Values estimated by a neural network for possibly hypothetical materials (not first-principles results)

compound  space group  theory  remark  result
BaGeTe6  P-42c  ML-DFT (r2SCAN)  -  estimated energy band gap 0.56 eV
W2Mo2C3  #31  ML-DFT (r2SCAN)  -  ρ(300 K) 26.9 μΩ·cm
CsBeI3  C2/m  ML-r²SCAN+rVV10  -  m_h* 1.94 m0
Bi2ScO4Cl  #12  ML-hybrid DFT (HSE06)  -  estimated energy band gap 3.30 eV
strontium zirconate(001)  #92  ML-DFT (r2SCAN)  -  surface energy 1.17 J m⁻²
Mo(111)/ML HfSe2 junction  -  ML-r²SCAN+rVV10  -  unrelaxed interfacial cleavage energy 1.67 J m⁻²
Nb4Al2Cr2In3Fe3  #143  ML-DFT (r2SCAN)  -  ħω_p 1.69 eV
Fm-3m Co(110) on P4/nmm LaCuOS(001)  -  ML-r²SCAN+rVV10  this method failed a lab check  interfacial work of separation 2.31 J m⁻²